Output of a DFT surrogate for known or invented materials:

## Ca2FeHfSi2O9F (P1)
ML-r2SCAN meta-GGA results
lattice contribution to the static dielectric constant: 11.3

## SrCa2TeO6 (P-1, no. 2)
ML-r2SCAN meta-GGA results
lattice contribution to the static dielectric constant: 10.1